Compound  Symmetry  Method  Remark  Predicted band gap [eV]
orthorhombic Sr3NiO4  Pmmm  ML-HSE06  -  2.82
monoclinic HgAlBiTe  P2/m  ML-HSE06  -  0.08
monoclinic Na3Sc3MnGe3S13  P2_1  ML-HSE06  -  2.99
triclinic C18H20In2I2N2F4S2  P-1  ML-HSE06  -  3.44
Lu3Sc3InGaO12  P-1  ML-HSE06  -  5.37
cubic Be4Te3S  P-43m  ML-HSE06  -  2.60
orthorhombic CrP2F  Cmcm  ML-HSE06  -  0.00
MgZrRuAl  F-43m  ML-GW (G0W0 from r2SCAN)  -  0.48
triclinic Rb6HfThPb5S15  P-1  ML-DD-r2SCANH with spin-orbit coupling  -  1.53
HoEr3Mg4N16  I41/a  ML-HSE06  4f levels left out  1.89
orthorhombic Ti5Mn2GaC2S5  Fmmm  ML-HSE06  -  0.00
ScAsO3  C2/c  ML-HSE06  -  4.86
hexagonal TlGe3TaO9  P-6c2  ML-HSE06  -  5.27
orthorhombic FCl  Pnma  ML-HSE06  -  4.44
orthorhombic KMgAsO4·6H2O  Pmn2_1  ML-HSE06  -  6.34
monoclinic CsB5O8  P2/m  ML-HSE06  -  7.58
orthorhombic NaPu2N3  Immm  ML-HSE06  -  0.77
monoclinic RbCsMnO3  C2/c  ML-HSE06  -  2.61
KTlLaS6  P21/c  ML-GW (G0W0 from HSE06)  -  2.63
triclinic NaLiNd8Ta6O24  P1  ML-HSE06  4f levels left out  1.53
trigonal Sc2TeO6  P321  ML-DD-r2SCANH with spin-orbit coupling  -  6.26
triclinic NiCo3F8  P1  ML-HSE06  -  4.76
C13H13N5O6  Cm  ML-HSE06  -  3.14
YZrONS  P-3m1  ML-HSE06  -  2.48